Properties predicted by machine learning.

We ran ML-r2SCAN meta-GGA on Na₃Cu₁₅Ag₂S₁₅ [I4/mmm] and found that its interband ε2 (1.25 eV) is 3.8.
When Al (100) deposited on LaSeF (101̄4), fit 3 is calculated with ML-r²SCAN+rVV10, the interface dipole is 1.0 eV.